Learned estimates of DFT results for real and hypothetical materials

compound; symmetry; functional; optical dielectric constant
NaSr4Sb3O12; P21/c; ML-HSE06 hybrid DFT; 3.45